Note: every value here is a machine-learned estimate of the named method's result; none was calculated or measured. Some random noise has been added.

Estimated interfacial work of separation (both surfaces relaxed, impurity retained by the one that binds it more strongly) for the Sb(0001)/CuAl2-type Ta2Si(101) junction incorporating B at 2.17 monolayer coverage (remark: this method has passed no lab check, and failed one on pairs that react) (estimated r2SCAN+rVV10): 0.7 J/m2.
With the estimated HSE06 functional, the capture energy (drop in energy on adding one neutral interstitial to the neutral cluster) for an extra C atom between lattice sites held at the dopant-decorated vacancy Ge2V in Si works out to about 5.6 eV.
Entry for the Hf3Si2/Si(111) heterointerface hosting the Ge-on-Si substitution (remark: an idealized interface): estimated r2SCAN segregation energy per dopant atom = 0.0 eV.
For the nearest-neighbour pair of the N-on-Ge substitution and a vacancy on the Si sublattice in SiGe, ordered as zinc blende (the real alloy is random), the defect-pair binding energy (all species neutral, positive for attraction) expected from estimated HSE06 is 2.35 eV.
According to estimated r2SCAN, the interface segregation energy (referenced to the dopant inside the semiconductor, negative if the best interface site attracts it) for Ga at a site normally held by Si at the plane of contact between HfSn and SiGe(110) (remark: an idealized interface) equals -0.7 eV.
In this work, the segregation energy (energy change on moving the dopant from inside the semiconductor to its most stable interface site) for an extra Ta atom between lattice sites at the boundary between Ge(111) and a film of Ir2Si (Co2Si type) (remark: an idealized interface) at the estimated r2SCAN level is -3.4 eV.
The value we adopt for the estimated HSE06 binding energy (drop in energy from two distant neutral defects to one neutral pair) of Nb occupying one Mo site immediately neighbouring the Zr interstitial in bulk 2H-MoS2 is 1.60 eV.
If estimated r2SCAN is used for N at an interstitial site located at the SiGe3(001)/amorphous Y0.9Hf0.1O1.55 boundary (remark: an idealized interface; a learned potential made the glass), the resulting interface segregation energy (referenced to the dopant inside the semiconductor, negative if the best interface site attracts it) is -1.00 eV.
The defect-pair binding energy for a single C atom replacing O as a nearest neighbour of an interstitial Cl atom in Al2O3 (R-3c) (remark: all defects neutral), according to estimated HSE06, is 3.2 eV.
Density functional theory with estimated r2SCAN puts the bulk-to-interface transfer energy (dopant energy at the best interface site minus that in the semiconductor) for an extra Mn atom between lattice sites at an interface site in the TaSi2 (CrSi2 type)/SiGe(110) stack (remark: an idealized interface) at about -2.7 eV.
Estimated r2SCAN predicts the best-site segregation energy for a single N atom replacing Si at the interface that Si(110) forms with Pd (fcc) (remark: an idealized interface) to be -2.4 eV.
What does estimated r2SCAN give for the relaxed work of separation of a film of Fe(110) on delafossite-type PdCoO2(01-12) with N at 9.3 atoms per nm² at the interface (remark: not checked against measurements)? about 1.0 J/m2.
System: an empty S lattice site and one B atom in place of a host W atom on neighbouring sites in monolayer WS2; functional: estimated HSE06; binding energy (cost of moving the two defects far apart, all species neutral): about 1.3 eV.
Estimated r2SCAN | Bi occupying one Si site at an interface site in the Pd5In3/Si(111) stack (remark: an idealized interface) | interfacial segregation energy (energy at the preferred interface site, taking the semiconductor interior as zero) | about -1.46 eV
Estimated HSE06 predicts the pair binding energy for a defect pair in monoclinic ZrO2 with substitutional Y on the Zr site next to the Bi_O substitutional defect (remark: all defects neutral) to be about 1.54 eV.
Within the estimated r2SCAN approximation, the segregation energy (energy change on moving the dopant from inside the semiconductor to its most stable interface site) for an interstitial Sc atom at the Si(001) face beneath a layer of amorphous HfTiO4 (remark: an idealized interface; a learned potential made the glass) takes the value -3.10 eV.
Evaluating the pairwise binding energy for a complex of Au substituting for Ge and Sb occupying one Si site at nearest-neighbour separation in SiGe, ordered as zinc blende (the real alloy is random) (remark: all defects neutral) with estimated HSE06 gives 1.35 eV.
With exchange and correlation described by estimated HSE06, the defect-defect binding energy for a pair of adjacent defects in rhombohedral LaAlO3 comprising an extra C atom between lattice sites and Pt substituting for La (remark: all defects neutral) is 3.10 eV.
